Within ML-RPBE, rhombohedral Ba4RuO6(11-20) surface (R-3c, No. 167) is found to have an adsorption energy of COOH calculated with the RPBE functional of -1.0 eV.
Within ML-r²SCAN+U, orthorhombic HgY2SrO5 (Pnma, No. 62) is found to have an estimated band-gap energy of 2.3 eV.
Within ML-GW (G0W0@r²SCAN), rhombohedral Bi3AsSe6 (R3m, No. 160) is found to have an estimated band-gap energy of 0.7 eV.
Ti2VNi (P4/mmm) was studied in ML-r²SCAN, where its bulk modulus K equals 138 GPa.
Within ML-PBEsol, hexagonal PdPtSn (P-62m, No. 189) is found to have an electrical resistivity at 300 K of 15 μΩ·cm.
The (121) surface of NaBiP2S6 (P-1) (from the bulk band edges) was studied in ML-HSE06, where its VBM depth below vacuum equals 6.7 eV.
Within ML-r²SCAN+U, RbNiPO4 (Cmcm) is found to have a shear modulus of 41 GPa.
Within ML-r²SCAN, monoclinic Cs8In10SiHgRu (P2_1/c, No. 14) is found to have an estimated band-gap energy of 0.6 eV.
amorphous 64SiO2-25TiO2-11PbO (mol%) was studied in ML-r²SCAN+rVV10 (remark: a learned potential made the glass), where its Young modulus equals 59 GPa.
Within ML-r²SCAN, hexagonal MgPd3Ag2 (P-62m, No. 189) is found to have a bulk modulus K of 126 GPa.
Within ML-r²SCAN+rVV10, a-Si51Sb19Te30 (remark: a learned potential made the glass) is found to have a Young modulus of 40 GPa.
Within ML-r²SCAN+rVV10, a-As21Te79 (remark: a learned potential made the glass) is found to have a mass density of 5.6 g/cc.
triclinic Cs4Ag2VAsSe8 (P1, No. 1) was studied in ML-HSE06, where its estimated band-gap energy equals 1.9 eV.
Tin vacancy (Va_Sn) diffusion in monoclinic Sn2MnTa2O8 (C2/c, No. 15) (ion charge: 2, path: the easiest) was studied in ML-r²SCAN+U on a learned potential's paths, where its E_mig equals 1.3 eV.
Within ML-r²SCAN+rVV10, two-layer ZnPSe3 (remark: this method failed a lab check) is found to have an interlayer separation energy of 0.26 J/m².
The (100) surface of MgGaAlTe2Se2 (P1) was studied in ML-r²SCAN+rVV10, where its surface energy equals 0.6 J/m².
A manganese-on-magnesium substitution (MnMg) in monoclinic Ba5MgTe6 (C2/m, No. 12) (at the allowed chemical potentials that minimize its formation energy) was studied in ML-r²SCAN+rVV10 with HSE06 band edges (remark: further charges may be stable), where its E_form (EF at midgap) equals 0.1 eV.
Y3Ti5P3 (I41/amd) was studied in ML-PBEsol, where its electrical resistivity at 300 K equals 112 μΩ·cm.
Within ML-r²SCAN, Na4Si6P3N3 (F-43m) is found to have a mh* of 0.8 m0.
Within ML-r²SCAN+rVV10, Fm-3m SrS(100) grown on R-3c Al2O3(0001) (remark: this method failed a lab check) is found to have a work of interfacial separation of 1.3 J/m².
Within ML-HSE06 with spin–orbit coupling, In0.9375Ga0.0625As0.4375P0.5625/Al0.3125In0.6875P on a (001) GaSb substrate (remark: this method failed a lab check) is found to have a ΔEv (first layer relative to the second layer) of 0.2 eV.
Within ML-r²SCAN+D3, a-Ge31S69 (remark: a learned potential made the glass) is found to have a formation energy of -0.2 eV per atom.
Within ML-r²SCAN with HSE06's shift, amorphous 41.8Ta2O5-41.1SiO2-17TiO2 (mol%) (remark: a learned potential made the glass; this method failed a lab check) is found to have an estimated Tauc optical gap of 4.6 eV.
monoclinic Hg3Se2S (Cc, No. 9) was studied in ML-r²SCAN+rVV10, where its E_f equals -0.2 eV per atom.